{"compound": "Ba1 C3 V5 Y1 Zn4", "space_group": "Cm", "method": "ML-r2SCAN", "estimated energy band gap [eV]": 0.00}
{"compound": "monolayer BiOCl on VN(100)", "method": "ML-r2SCAN+rVV10", "unrelaxed interfacial cleavage energy [J m-2]": 0.42}
{"compound": "crystalline ZrC on amorphous ZrO2", "method": "ML-r2SCAN", "remark": "a learned potential made the glass; this method failed a lab check", "effective metal work function [eV]": 4.39}
{"compound": "Fe(110) on ScPO4(100) (zircon structure)", "method": "ML-r2SCAN+rVV10 with HSE06 band edges", "n-type Schottky barrier [eV]": 2.08}
{"compound": "AlF₃ (aluminum trifluoride)", "space_group": "R-3c", "system": "S substituting for F (S_F), in the growth that favours it most", "method": "ML-r2SCAN with HSE06 band edges", "remark": "further charges may be stable", "defect formation enthalpy with the Fermi energy at midgap [eV]": 3.06}
{"compound": "Si0.5Ge0.5/Si0.46875Ge0.53125 on Si0.65625Ge0.34375(001)", "method": "ML-HSE06 + spin-orbit coupling", "remark": "this method failed a lab check", "conduction band offset Ec(Si₀.₄₆₈₇₅Ge₀.₅₃₁₂₅) − Ec(Si₀.₅Ge₀.₅) [eV]": 0.01}
{"compound": "bilayer Ni3Se4", "method": "ML-r2SCAN+rVV10", "remark": "this method failed a lab check", "ideal work of separation [J m-2]": 0.503}
{"compound": "Ga2 Na1 Rb1 Si2(001) slab", "space_group": "Pmma", "method": "ML-r2SCAN", "WF [eV]": 1.55}
{"compound": "Ag7 Br7 Cl1 I1 O2 Y2", "space_group": "I4mm", "method": "ML-r2SCAN", "isotope-pure κph at room temperature, averaged over directions (BTE, r2SCAN) [W/mK]": 0.41}
{"compound": "As2 O8 Sr1 Zn2(10-1) slab", "space_group": "P2₁", "system": "from the bulk band edges", "method": "ML-HSE06", "IP [eV]": 8.69}
{"compound": "amorphous Ni74Zn26", "method": "ML-r2SCAN", "remark": "a learned potential made the glass", "mass density (ρ) [g/cc]": 8.80}
{"compound": "Ca2 H4 Pd1", "space_group": "P4/mmm", "method": "ML-r2SCAN", "estimated energy band gap [eV]": 0.11}
{"compound": "NbO₂F (niobium dioxide fluoride)", "space_group": "P4mm", "method": "ML-HSE06", "high-frequency dielectric constant ε∞": 3.41}
{"compound": "Ba1 Ca2 Te3", "space_group": "P-3m1", "system": "vacancy on the Ba sublattice (V_Ba), in the growth that favours it most", "method": "ML-r2SCAN+rVV10 with HSE06 band edges", "remark": "further charges may be stable", "defect formation enthalpy with the Fermi energy at midgap [eV]": 0.59}
{"compound": "RbNaY3Ta3O10", "space_group": "Pmm2", "method": "ML-HSE06", "estimated energy band gap [eV]": 1.66}
{"compound": "As1 Ca6 P1 Sb2", "space_group": "P2₁/c", "system": "Li substituting for Ca (Li_Ca)", "method": "ML-DD-RSH-CAM", "remark": "further charges may be stable", "(0/-) thermodynamic transition level above the valence band edge [eV]": 0.30}
{"compound": "InAlSb (In fraction 0.8125)/In₀.₈₇₅Al₀.₀₆₂₅Ga₀.₀₆₂₅Sb heterojunction, (001) orientation, at the in-plane lattice constant of GaSb", "method": "ML-HSE06 + spin-orbit coupling", "remark": "this method failed a lab check", "conduction band offset Ec(In₀.₈₇₅Al₀.₀₆₂₅Ga₀.₀₆₂₅Sb) − Ec(In₀.₈₁₂₅Al₀.₁₈₇₅Sb) [eV]": -0.16}
{"compound": "Mn3Si2Ge4B6O20", "space_group": "R-3c", "method": "ML-HSE06", "estimated energy band gap [eV]": 4.38}
{"compound": "GaF₃ (gallium(III) fluoride)", "space_group": "R-3c", "system": "vacancy on the F sublattice (V_F), in the growth that favours it most", "method": "ML-r2SCAN with HSE06 band edges", "remark": "further charges may be stable", "defect formation enthalpy with the Fermi energy at midgap [eV]": -0.25}
{"compound": "Na₂HfO₃ (sodium hafnate)", "space_group": "R-3", "system": "at 300 K", "method": "ML-r2SCAN", "isotopically pure κph [W/mK]": 5.8}
{"compound": "As6 Ni1 Rh6 S4(110) slab", "space_group": "Im-3m", "method": "ML-RPBE", "H adsorption energy (RPBE) [eV]": -0.27}
{"compound": "monolayer h-BN on MoSi2(110)", "method": "ML-r2SCAN+rVV10 with HSE06 band edges", "remark": "this method failed a lab check", "n-type Schottky barrier [eV]": 2.61}
{"compound": "Pt2Cu", "space_group": "Pnma", "system": "(001) surface", "method": "ML-r2SCAN", "surface formation energy [J m-2]": 1.80}
{"compound": "SiO (silicon(II) oxide)", "space_group": "P-62m", "method": "ML-r2SCAN+U", "shear elastic modulus [GPa]": 43.5}